- a-SiMgOxNy (Si:Mg = 90:10, O:N = 55:45): ML-r2SCAN+rVV10 (remark: a learned potential made the glass) material density 2.73 g/cm³
- amorphous N62Zr38 oxynitride with 71% N: ML-r2SCAN+rVV10 (remark: a learned potential made the glass) material density 4.25 g/cm³
- a-Ge₀.₂₂As₀.₀₇Se₀.₇₁: ML-r2SCAN+rVV10 (remark: a learned potential made the glass) material density 4.15 g/cm³
- melt-quenched amorphous 45TiO2–35SiO2–20HfO2 (mol%): ML-r2SCAN+rVV10 (remark: a learned potential made the glass) material density 4.33 g/cm³
- a-Ga–S (25 at.% Ga and 75 at.% S): ML-r2SCAN+rVV10 (remark: a learned potential made the glass) material density 2.72 g/cm³
- a-Bi₀.₅₂Pb₀.₂₅Sn₀.₂₃O₁.₄₉: ML-r2SCAN+rVV10 (remark: a learned potential made the glass) material density 7.88 g/cm³
- a-TiHfOxNy (Ti:Hf = 94:6, O:N = 85:15): ML-r2SCAN+rVV10 (remark: a learned potential made the glass) material density 4.45 g/cm³
- a-La₀.₆₉Pb₀.₃₁O₁.₃₄₅: ML-r2SCAN+rVV10 (remark: a learned potential made the glass) material density 6.83 g/cm³
- amorphous Hf75Li25 oxide: ML-r2SCAN+rVV10 (remark: a learned potential made the glass) material density 8.47 g/cm³
- amorphous Sn48Ga45Mg7 oxide: ML-r2SCAN+rVV10 (remark: a learned potential made the glass) material density 5.94 g/cm³
- amorphous Fe79Ti21 oxynitride with 13% N: ML-r2SCAN+rVV10 (remark: a learned potential made the glass) material density 4.97 g/cm³
- a-Hf₀.₂₇In₀.₁₇P₀.₂₂S₀.₃₄: ML-r2SCAN+rVV10 (remark: a learned potential made the glass) material density 7.02 g/cm³
- a-Si₀.₈₄Ba₀.₁₆O₁.₈₄: ML-r2SCAN+rVV10 (remark: a learned potential made the glass) material density 2.89 g/cm³
- amorphous Si82Mn18 oxide: ML-r2SCAN+rVV10 (remark: a learned potential made the glass) material density 2.61 g/cm³
- melt-quenched amorphous 43.4ZrO2–30.7HfO2–20.1TiO2–5.8La2O3 (mol%): ML-r2SCAN+rVV10 (remark: a learned potential made the glass) material density 6.48 g/cm³
- a-La₀.₄₁Si₀.₃₁Al₀.₁₄P₀.₁₄O₁.₇₉₅: ML-r2SCAN+rVV10 (remark: a learned potential made the glass) material density 4.35 g/cm³